Surrogate-model predictions

compound	space group	case	theory	remark	result
ZrO2	P21/c	N migration by the interstitial mechanism, monoclinic, charge -1	estimated r2SCAN	-	migration enthalpy 2.01 eV
HfO2	P21/c	silicon migration by the vacancy mechanism, monoclinic, on O's site, paired with a vacancy of O, charge -2	ML-predicted HSE06	-	long-range migration barrier 3.4 eV
α-Al2O3	-	single Zn atom replacing Al directly beside Ca at a site normally held by Al	surrogate HSE06	-	complex binding energy for total charge -2 -0.44 eV
HfZrO4	Pc	nearest-neighbour pair of Y occupying one Zr site and the As_O substitutional defect, an ordered alloy	ML-estimated HSE06	-	energy gain upon As_O(+7) + Y_Zr(-1) → As_O–Y_Zr(+6) 1.41 eV
bixbyite Y2O3	-	0 state of the interstitial Ar atom	ML-predicted r2SCAN	-	migration barrier 1.31 eV
TiO2	P42/mnm	vanadium migration by the interstitial mechanism, rutile, charge +2	estimated r²SCAN	-	migration barrier 1.38 eV
4H-SiC	-	Ti in interstitial configuration with charge 0	ML-predicted r2SCAN	-	migration energy 2.64 eV
zinc-blende InP	-	Cu at an interstitial site paired with substitutional C on the P site at nearest-neighbour distance	ML-predicted HSE06	-	neutral complex dissociation energy 1.93 eV
beta-Ga2O3	-	Al on the Ga site paired with Mo on the Ga site	ML-estimated HSE06	-	energy lowering upon pairing, Al_Ga(0) + Mo_Ga(+1) → Al_Ga–Mo_Ga(+1) -0.02 eV
Sc2O3	-	Sc-site W with an adjacent Sc vacancy carrying total charge -2, bixbyite	ML-estimated r2SCAN	-	migration barrier 3.35 eV
α-quartz SiO2	-	Cu at a Si site beside Br on the O site	ML-predicted HSE06	-	complex binding energy for total charge -1 3.98 eV
diamond cubic Si	Fd-3m	one C atom in place of a host Si atom with K substituting for Si as its nearest neighbour	ML-estimated HSE06	shallow levels aren't counted	(0/-1) level measured from the valence band maximum 0.65 eV
w-AlN	-	one Y atom in place of a host Al atom and one Na atom in place of a host Al atom side by side	ML-predicted HSE06	-	binding energy for all-neutral constituents 0.21 eV
zinc-blende GaAs	-	extra Mn atom between lattice sites in the first coordination shell of the Ge-on-Ga substitution	ML-HSE06	-	equilibrium binding energy at mid-gap -0.11 eV
alpha-GaN	-	nearest-neighbor pair of an extra, interstitial F atom and a Be_i interstitial	ML-estimated HSE06	-	binding energy of the +1 complex 1.62 eV
zinc-blende CdTe	-	As at a site normally held by Te as a nearest neighbour of a single La atom replacing Cd	ML-predicted HSE06	-	binding energy in the neutral charge state 1.94 eV